A fitted model's guesses for possibly hypothetical materials (not simulated directly)

bilayer of FeBr2; ML-r2SCAN+rVV10 (remark: this method failed a lab check); work of separation: 0.214 J m⁻²
bilayer of Mn2Ga2S5; ML-r2SCAN+rVV10 (remark: this method failed a lab check); work of separation: 0.273 J m⁻²
bilayer GaSiTe; ML-r2SCAN+rVV10 (remark: this method failed a lab check); work of separation: 0.255 J m⁻²
bilayer PdS2O6; ML-r2SCAN+rVV10 (remark: this method failed a lab check); work of separation: 0.285 J m⁻²
bilayer of Na2WSe4; ML-r2SCAN+rVV10 (remark: this method failed a lab check); work of separation: 0.242 J m⁻²
bilayer of YBr2; ML-r2SCAN+rVV10 (remark: this method failed a lab check); work of separation: 0.195 J m⁻²
bilayer of TaTe2; ML-r2SCAN+rVV10 (remark: this method failed a lab check); work of separation: 0.413 J m⁻²
bilayer La2PBr2; ML-r2SCAN+rVV10 (remark: this method failed a lab check); work of separation: 0.203 J m⁻²
bilayer of ThSe3; ML-r2SCAN+rVV10 (remark: this method failed a lab check); work of separation: 0.277 J m⁻²
bilayer of GaNH3F3; ML-r2SCAN+rVV10 (remark: this method failed a lab check); work of separation: 0.538 J m⁻²
bilayer P; ML-r2SCAN+rVV10 (remark: this method failed a lab check); work of separation: 0.374 J m⁻²
bilayer CuSeBr; ML-r2SCAN+rVV10 (remark: this method failed a lab check); work of separation: 0.303 J m⁻²
bilayer of CoAsS3; ML-r2SCAN+rVV10 (remark: this method failed a lab check); work of separation: 0.347 J m⁻²
bilayer of SnPSe3; ML-r2SCAN+rVV10 (remark: this method failed a lab check); work of separation: 0.260 J m⁻²
bilayer of RbGa3H3O3; ML-r2SCAN+rVV10 (remark: this method failed a lab check); work of separation: 0.292 J m⁻²
bilayer of CrCu2Te4; ML-r2SCAN+rVV10 (remark: this method failed a lab check); work of separation: 0.394 J m⁻²
bilayer TiNBr; ML-r2SCAN+rVV10 (remark: this method failed a lab check); work of separation: 0.245 J m⁻²
bilayer VSiTe3; ML-r2SCAN+rVV10 (remark: this method failed a lab check); work of separation: 0.290 J m⁻²
bilayer of CuAs; ML-r2SCAN+rVV10 (remark: this method failed a lab check); work of separation: 0.435 J m⁻²
bilayer of PtBr2; ML-r2SCAN+rVV10 (remark: this method failed a lab check); work of separation: 0.270 J m⁻²
bilayer Li3TeO3(OH); ML-r2SCAN+rVV10 (remark: this method failed a lab check); work of separation: 0.290 J m⁻²
bilayer of GeCl2; ML-r2SCAN+rVV10 (remark: this method failed a lab check); work of separation: 0.208 J m⁻²
bilayer of TaFe2Te3; ML-r2SCAN+rVV10 (remark: this method failed a lab check); work of separation: 0.340 J m⁻²
bilayer of HgO; ML-r2SCAN+rVV10 (remark: this method failed a lab check); work of separation: 0.451 J m⁻²